Rough figures, taken from calculations and perturbed at random

| formula | case | method | remark | result |
|---|---|---|---|---|
| monoclinic HfO2 | Ba at a site normally held by Hf and a single W atom replacing Hf on neighbouring sites | approximate HSE06 | - | energy gain upon Ba_Hf(-2) + W_Hf(+1) → Ba_Hf–W_Hf(-1) 0.95 eV |
| 4H-SiC | beryllium on the silicon site paired with beryllium substituting for silicon | approximate HSE06 | Be_Si–Be_Si(0) may not be converged; Be_Si–Be_Si can rearrange into a lower defect | binding energy associated with Be_Si(0) + Be_Si(0) → Be_Si–Be_Si(0) 0.66 eV |